Surrogate-model predictions

Pnnm FeP2 (010) on top of P6_3mc AlN (11-20); ML-predicted r2SCAN+rVV10; work of separation: 2.07 J/m²
film of Ru (0001) on Ta-terminated Ta2N (10−11); ML-predicted r2SCAN+rVV10 (remark: this method has passed no lab check, and failed one on pairs that react); work of separation: 5.41 J/m²
Pnnm Zr2Se(010) on Cmcm CaSO4(001); ML-predicted r2SCAN+rVV10 (remark: this method failed a lab check: work of separation); work of separation: 0.76 J/m²
I4/mcm TiSb2 (112) on top of P4_2/mnm Ti2N (210); ML-predicted r2SCAN+rVV10; work of separation: 2.88 J/m²